Machine-learning estimates, not calculations

- PtGe2 (101) with an YB12 (111) overlayer: estimated r²SCAN+rVV10 ideal work of separation (W_sep) 2.45 J/m²